Estimated by a model fitted to DFT

{"compound": "cubic gold(100) deposited on orthorhombic Ti3B4(001)", "method": "ML-predicted r²SCAN+rVV10", "work of separation W_sep [J/m^2]": 3.3}
{"compound": "trigonal Ni2In3(01-11) deposited on rhombohedral CuRhO2(01-12)", "method": "ML-predicted r²SCAN+rVV10", "remark": "this method failed a lab check: work of separation", "work of separation W_sep [J/m^2]": 1.8}
{"compound": "hexagonal Ti2GaC(10-10) deposited on cubic LuIr2(110)", "method": "ML-predicted r²SCAN+rVV10", "work of separation W_sep [J/m^2]": 3.4}
{"compound": "tetragonal TaNi2(112) deposited on cubic indium monotelluride (110)", "method": "ML-predicted r²SCAN+rVV10", "work of separation W_sep [J/m^2]": 2.4}
{"compound": "monoclinic molybdenum dioxide (10-1) deposited on orthorhombic titanium monosilicide (110)", "method": "ML-predicted r²SCAN+rVV10", "work of separation W_sep [J/m^2]": 2.2}
{"compound": "hexagonal ruthenium(0001) deposited on rhombohedral NaInSe2(11-20)", "method": "ML-predicted r²SCAN+rVV10", "remark": "this method failed a lab check: work of separation", "work of separation W_sep [J/m^2]": 2.1}
{"compound": "orthorhombic InGaN2(100) [wurtzite (11-20)] deposited on cubic strontium titanate (110)", "method": "ML-predicted r²SCAN+rVV10", "work of separation W_sep [J/m^2]": 1.5}
{"compound": "tetragonal actinium oxybromide (001) deposited on cubic sodium fluoride (100)", "method": "ML-predicted r²SCAN+rVV10", "work of separation W_sep [J/m^2]": 0.2}
{"compound": "P63/mmc Ru(10-10) on I41/a SrWO4(101)", "method": "ML-predicted r²SCAN+rVV10", "remark": "this method failed a lab check: work of separation", "work of separation W_sep [J/m^2]": 0.9}
{"compound": "Cmcm YGe3(010) on Fm-3m NaF(100)", "method": "ML-predicted r²SCAN+rVV10", "remark": "this method failed a lab check: work of separation", "work of separation W_sep [J/m^2]": 0.6}
{"compound": "cubic sodium(110) deposited on tetragonal Gd2BiO2(001)", "method": "ML-predicted r²SCAN+rVV10", "work of separation W_sep [J/m^2]": 1.4}
{"compound": "hexagonal niobium diboride (0001) deposited on cubic gallium arsenide (111)A", "method": "ML-predicted r²SCAN+rVV10", "remark": "this method failed a lab check: work of separation", "work of separation W_sep [J/m^2]": 3.1}
{"compound": "cubic iridium(100) deposited on hexagonal YCu5(10-10)", "method": "ML-predicted r²SCAN+rVV10", "work of separation W_sep [J/m^2]": 4.8}
{"compound": "rhombohedral Pt2Te3(0001) deposited on tetragonal dihafnium silicide (101)", "method": "ML-predicted r²SCAN+rVV10", "work of separation W_sep [J/m^2]": 1.5}
{"compound": "trigonal ditantalum nitride (11-2-1) deposited on monoclinic tantalum diantimonide (20-1)", "method": "ML-predicted r²SCAN+rVV10", "work of separation W_sep [J/m^2]": 2.5}
{"compound": "P42/mnm IrO2(110) on Fm-3m YH2(111)", "method": "ML-predicted r²SCAN+rVV10", "work of separation W_sep [J/m^2]": 4.5}
{"compound": "tetragonal tetrapalladium sulfide (110) deposited on rhombohedral lanthanum aluminate (11-20)", "method": "ML-predicted r²SCAN+rVV10", "remark": "this method failed a lab check: work of separation", "work of separation W_sep [J/m^2]": 1.7}
{"compound": "hexagonal indium nitride (10-10) deposited on monoclinic zinc tungstate (110)", "method": "ML-predicted r²SCAN+rVV10", "work of separation W_sep [J/m^2]": 2.3}
{"compound": "tetragonal Ti5Se4(110) deposited on tetragonal NbPd3(001)", "method": "ML-predicted r²SCAN+rVV10", "work of separation W_sep [J/m^2]": 2.1}
{"compound": "monoclinic molybdenum dioxide (100) deposited on hexagonal copper scandium oxide (10-10)", "method": "ML-predicted r²SCAN+rVV10", "remark": "this method failed a lab check: work of separation", "work of separation W_sep [J/m^2]": 1}
{"compound": "cubic lithium sulfide (111) deposited on trigonal magnesium iodide (0001)", "method": "ML-predicted r²SCAN+rVV10", "work of separation W_sep [J/m^2]": 0.2}
{"compound": "palladium(111) in contact with quartz-type silica(0001)", "method": "ML-predicted r²SCAN+rVV10", "remark": "this method failed a lab check: a work of adhesion's change between two substrates", "work of separation W_sep [J/m^2]": 0.4}
{"compound": "cubic ThRh3(111) deposited on rhombohedral Ba3P2O8(0001)", "method": "ML-predicted r²SCAN+rVV10", "remark": "this method failed a lab check: work of separation", "work of separation W_sep [J/m^2]": 1}
{"compound": "cubic cesium hydride (110) deposited on tetragonal BST50(100) [perovskite (110)]", "method": "ML-predicted r²SCAN+rVV10", "work of separation W_sep [J/m^2]": 0.9}
{"compound": "Pnma Cr3C2(001) on Pnma GeS(100)", "method": "ML-predicted r²SCAN+rVV10", "remark": "this method failed a lab check: work of separation", "work of separation W_sep [J/m^2]": 2.4}
{"compound": "cubic ruthenium monosilicide (100) deposited on cubic lead sulfide (100)", "method": "ML-predicted r²SCAN+rVV10", "work of separation W_sep [J/m^2]": 1.4}
{"compound": "orthorhombic Hf3AlN(001) deposited on trigonal Sb2Te(0001)", "method": "ML-predicted r²SCAN+rVV10", "work of separation W_sep [J/m^2]": 1.9}
{"compound": "tetragonal TiAlN2(001) [rock salt (100)] deposited on trigonal hafnium ditelluride (0001)", "method": "ML-predicted r²SCAN+rVV10", "work of separation W_sep [J/m^2]": 1.2}
{"compound": "rhenium(0001) in contact with tin dioxide (100)", "method": "ML-predicted r²SCAN+rVV10", "remark": "this method failed a lab check: a work of adhesion's change between two substrates", "work of separation W_sep [J/m^2]": 2.9}
{"compound": "tetragonal yttrium disilicide (101) deposited on monoclinic niobium diantimonide (10-1)", "method": "ML-predicted r²SCAN+rVV10", "work of separation W_sep [J/m^2]": 1.5}
{"compound": "Pm-3m Pd3Sn(100) on F-43m BP(100)", "method": "ML-predicted r²SCAN+rVV10", "remark": "this method failed a lab check: work of separation", "work of separation W_sep [J/m^2]": 3.7}
{"compound": "tantalum nitride (10-11) (P-6m2) deposited on orthorhombic cobalt digermanide (201)", "method": "ML-predicted r²SCAN+rVV10", "work of separation W_sep [J/m^2]": 3.8}